Estimates for ideal, clean interfaces

## Pt(111) [Fm$\bar{3}$m] on V$_{3}$Ge(100) [Pm$\bar{3}$n]
ML-r2SCAN+rVV10 results
work per unit area to separate the interface into two free surfaces: 4.99 J/m2

## I4/mmm In(001) on Fm-3m TbAs(100)
ML-r2SCAN+rVV10 results
work per unit area to separate the interface into two free surfaces: 0.81 J/m2

## Pnma Ir3Si4(100) on Pnma Mg2SiO4(101)
ML-r2SCAN+rVV10 results
remark: this method failed a lab check: work of separation
work per unit area to separate the interface into two free surfaces: 1.73 J/m2

## Pd$_{4}$S(001) [P$\bar{4}$2$_{1}$c] on Mg(10$\bar{1}$0) [P6$_{3}$/mmc]
ML-r2SCAN+rVV10 results
work per unit area to separate the interface into two free surfaces: 3.48 J/m2

## TaSi$_{2}$(10$\bar{1}$1) [P6$_{4}$22] on LaH$_{2}$(111) [Fm$\bar{3}$m]
ML-r2SCAN+rVV10 results
work per unit area to separate the interface into two free surfaces: 2.15 J/m2

## Cu$_{6}$Sn$_{5}$(001) [C2/c] on MgGeN$_{2}$(010) [Pna2$_{1}$]
ML-r2SCAN+rVV10 results
remark: this method failed a lab check: work of separation
work per unit area to separate the interface into two free surfaces: 1.36 J/m2

## Li(110) [Im$\bar{3}$m] on SrTl(110) [Pm$\bar{3}$m]
ML-r2SCAN+rVV10 results
work per unit area to separate the interface into two free surfaces: 1.13 J/m2

## AgMg(110)–Si-terminated Mo$_{5}$Si$_{3}$(110) interface
ML-r2SCAN+rVV10 results
remark: this method has passed no lab check, and failed one on pairs that react
reversible work per unit area to separate the interface into two free surfaces: 2.01 J/m2

## Mo$_{2}$C(010) [Pbcn] on Ti$_{5}$Se$_{4}$(110) [I4/m]
ML-r2SCAN+rVV10 results
work per unit area to separate the interface into two free surfaces: 2.57 J/m2

## Pnma TiB(001) on P6/mmm TiB2(10-12)
ML-r2SCAN+rVV10 results
work per unit area to separate the interface into two free surfaces: 6.67 J/m2

## P21/m TaS3(10-2) on Fm-3m Pb(100)
ML-r2SCAN+rVV10 results
work per unit area to separate the interface into two free surfaces: 0.35 J/m2

## Zr$_{5}$Si$_{3}$(10$\bar{1}$0) [P6$_{3}$/mcm] on MoP(10$\bar{1}$0) [P$\bar{6}$m2]
ML-r2SCAN+rVV10 results
work per unit area to separate the interface into two free surfaces: 3.93 J/m2

## La(111) on HfSi(111) (FeB structure)
ML-r2SCAN+rVV10 results
remark: this method has passed no lab check, and failed one on pairs that react
reversible work per unit area to separate the interface into two free surfaces: 2.52 J/m2

## Nb$_{5}$Se$_{4}$(100) [I4/m] on Pt$_{2}$Si(112) [I4/mmm]
ML-r2SCAN+rVV10 results
work per unit area to separate the interface into two free surfaces: 0.89 J/m2

## Pm-3m Pd3Sn(100) on F-43m BP(100)
ML-r2SCAN+rVV10 results
remark: this method failed a lab check: work of separation
work per unit area to separate the interface into two free surfaces: 3.73 J/m2

## Nb$_{3}$Se$_{4}$(11$\bar{2}$0) [P6$_{3}$/m] on HfH$_{2}$(101) [I4/mmm]
ML-r2SCAN+rVV10 results
work per unit area to separate the interface into two free surfaces: 1.02 J/m2

## Li(111) [Im$\bar{3}$m] on NbIr(101) [P4/mmm]
ML-r2SCAN+rVV10 results
work per unit area to separate the interface into two free surfaces: 2.19 J/m2

## Pm-3m TmMg(100) on Im-3m Cr(100)
ML-r2SCAN+rVV10 results
work per unit area to separate the interface into two free surfaces: 2.45 J/m2

## PbSb$_{2}$O$_{6}$(10$\bar{1}$1) [P$\bar{3}$1m] on Ba$_{2}$NF(01$\bar{1}$2) [R$\bar{3}$m]
ML-r2SCAN+rVV10 results
work per unit area to separate the interface into two free surfaces: 1.06 J/m2

## Cs(110) [Im$\bar{3}$m] on SrCl$_{2}$(111) [Fm$\bar{3}$m]
ML-r2SCAN+rVV10 results
remark: this method failed a lab check: work of separation
work per unit area to separate the interface into two free surfaces: 0.2 J/m2

## Bi$_{3}$Se$_{4}$(0001) [R$\bar{3}$m] on Ba$_{3}$As$_{2}$O$_{8}$(0001) [R$\bar{3}$m]
ML-r2SCAN+rVV10 results
remark: this method failed a lab check: work of separation
work per unit area to separate the interface into two free surfaces: 0.21 J/m2

## MnAs(10$\bar{1}$0) [P6$_{3}$/mmc] on ZnIn$_{2}$Se$_{4}$(001) [I$\bar{4}$]
ML-r2SCAN+rVV10 results
remark: this method failed a lab check: work of separation
work per unit area to separate the interface into two free surfaces: 0.9 J/m2

## Pd(001) on YF3(001) (β-YF3 structure)
ML-r2SCAN+rVV10 results
remark: this method failed a lab check: a work of adhesion's change between two substrates
reversible work per unit area to separate the interface into two free surfaces: 0.76 J/m2

## Co$_{2}$MnSi(110) [Fm$\bar{3}$m] on LaRu$_{2}$(110) [Fd$\bar{3}$m]
ML-r2SCAN+rVV10 results
work per unit area to separate the interface into two free surfaces: 3.78 J/m2